Estimated by a model fitted to DFT

Hf(0001)/SrHfO3(001) (orthorhombic perovskite type) interface / ML-predicted r2SCAN+rVV10 (remark: this method failed a lab check: a work of adhesion's change between two substrates) / ideal work of separation 2.18 J/m^2
CoGe2(110)/cubic CdSe(110) stack / ML-predicted r2SCAN+rVV10 (remark: this method failed a lab check: work of separation) / ideal work of separation 1.21 J/m^2
Y5Ge3(0001)/RbDyS2(0001) stack / ML-predicted r2SCAN+rVV10 (remark: this method failed a lab check: work of separation) / ideal work of separation 1.08 J/m^2
FePd(101)/Ba4Sb2O(001) stack / ML-predicted r2SCAN+rVV10 (remark: this method failed a lab check: work of separation) / ideal work of separation 1.31 J/m^2
Fe(110)/LaSe(100) stack / ML-predicted r2SCAN+rVV10 / ideal work of separation 1.72 J/m^2
HoNiSb(110)/AgAlTe2(101) stack / ML-predicted r2SCAN+rVV10 / ideal work of separation 1.09 J/m^2
TaAs2(10-1)/LaMg2(100) stack / ML-predicted r2SCAN+rVV10 / ideal work of separation 2.34 J/m^2
Ti3AlC2(0001)/AlN(0001)B stack / ML-predicted r2SCAN+rVV10 (remark: this method failed a lab check: work of separation) / ideal work of separation 4.7 J/m^2
AlB2(10-12)/cubic HfO2(111) stack / ML-predicted r2SCAN+rVV10 (remark: this method failed a lab check: work of separation) / ideal work of separation 1.13 J/m^2
TiSi2(010) (Fddd)/As2Te3(001) stack / ML-predicted r2SCAN+rVV10 (remark: this method failed a lab check: work of separation) / ideal work of separation 1.13 J/m^2
Ga(010)/MgTiO3(10−14) (ilmenite type) interface / ML-predicted r2SCAN+rVV10 (remark: this method failed a lab check: a work of adhesion's change between two substrates) / ideal work of separation 0.63 J/m^2
Sr3SiO5(110)/Rb2Se(111) stack / ML-predicted r2SCAN+rVV10 / ideal work of separation 0.79 J/m^2
MgO2H2(0001)/Nb2O5(100) stack / ML-predicted r2SCAN+rVV10 / ideal work of separation 0.49 J/m^2
YMg(110)/monoclinic Al2O3(100) stack / ML-predicted r2SCAN+rVV10 (remark: this method failed a lab check: work of separation) / ideal work of separation 0.72 J/m^2
V3Ge(111)/Hf(10-11) stack / ML-predicted r2SCAN+rVV10 / ideal work of separation 4.11 J/m^2
Mo(110)/HfSi(111) (FeB type) interface / ML-predicted r2SCAN+rVV10 (remark: this method has passed no lab check, and failed one on pairs that react) / ideal work of separation 4.31 J/m^2
RuAl(100)/Fe(110) stack / ML-predicted r2SCAN+rVV10 / ideal work of separation 4.87 J/m^2
Cu2HgSiTe4(001)/MoO3(100) stack / ML-predicted r2SCAN+rVV10 / ideal work of separation 0.37 J/m^2
body-centered cubic W(111)/BiO2(111) stack / ML-predicted r2SCAN+rVV10 (remark: this method failed a lab check: work of separation) / ideal work of separation 6.05 J/m^2
TiAl(001)/Be(0001) stack / ML-predicted r2SCAN+rVV10 / ideal work of separation 4.2 J/m^2
MgF2(100)/ScNiBi(110) stack / ML-predicted r2SCAN+rVV10 / ideal work of separation 0.51 J/m^2
Pd2Si(11-21)/TiSb2(112) stack / ML-predicted r2SCAN+rVV10 / ideal work of separation 2.03 J/m^2
HfTe5(010)/Y2BiO2(101) stack / ML-predicted r2SCAN+rVV10 / ideal work of separation 0.82 J/m^2
MgAg(110)/ZrSi2(021) stack / ML-predicted r2SCAN+rVV10 / ideal work of separation 1.94 J/m^2